Estimates, from a fitted model

# ML-estimated lattice parameter [Å]; ML-estimated room-temperature thermal conductivity [W m⁻¹ K⁻¹]; ML-estimated highest optical phonon frequency [cm-1]; ML-estimated Debye temperature [K]
Ba3CaGe0.2Ru1.8O9 [P63/mmc] | 5.99 2.03 797 379
Ga0.9Si0.1 [P4132, #213] | 9.3 31.5 270 253
Fe2 O3 Se2 Y2 [I4/mmm, #139] | 3.96 2.93 528 305
Mn1 O3 Pb1 [R3c, #161] | 5.52 2.17 623 315
Fe1 Li1 [Pm-3m, #221] | 3.35 28.4 387 348
Cr6 Lu1 Sn6 [P6/mmm, #191] | 5.66 3.20 260 336
Gd2 Ru2 Sn1 [P4/mbm, #127] | 8.0 10.6 238 232
Ca3 La1 O12 Ta3 [R-3, #148] | 8.1 1.47 864 431
As1 Pt5 Si1 [P4/mmm, #123] | 4.00 12.8 369 237
Cl1 Hf5 Sn3 [P63/mcm, #193] | 8.6 7.0 278 247
Co2 K1 Sn9 [P6/mmm, #191] | 8.6 11.6 222 218
BaFe2As1.56P0.44 [I4/mmm] | 3.95 2.55 328 316
Br2 Ge1 Y2 [R-3m, #166] | 4.12 1.84 226 229
MgB1.4C0.6 [P6/mmm, #191] | 3.37 26.3 1094 971
Y8Ga3Sb [P63mc] | 8.6 2.11 191 271
B1 Pd1 Sc1 [P-62m, #189] | 6.7 21.0 594 398
GdTm3Pb2O8 [Pn-3m] | 8.8 1.52 638 310
Nd1.72La0.28Ti2O7 [Fd-3m, #227] | 9.9 1.59 779 515
In3Ni3Sb4 [I-43d] | 8.8 26.0 215 252
Fe1 Ga4 Ho1 Si2 [R-3m, #166] | 4.21 14.8 370 369
Au1 Ge1 Mg1 [F-43m, #216] | 6.22 56 225 251
Ca0.9408Sn0.0192Ni4Sb11.94 [Im-3] | 9.6 10.8 233 266
Cl4 Fe5 Nd10 [I4/mcm, #140] | 6.7 1.36 235 203
Ba2PbIO6 [Fm-3m] | 8.2 1.01 694 272
Co0.9Sn0.1 [Fm-3m, #225] | 7.6 36.1 280 411
Ir1 O3 Sn1 [Pm-3m, #221] | 4.60 14.2 649 373
Ag3 F6 Sm1 [R-3, #148] | 8.1 0.71 468 182
Mg0.97Bi0.03O [Fm-3m, #225] | 4.54 17.1 467 842
KCl0.4Br0.6 [Fm-3m, #225] | 6.4 3.01 149 189
Ru0.75Rh0.25C [P63mc, #186] | 3.78 27.4 815 525
RbZrS2 [R-3m] | 3.79 12.3 335 289
TmNi1.3H0.7B2 [I4/mmm, #139] | 4.43 24.6 1237 468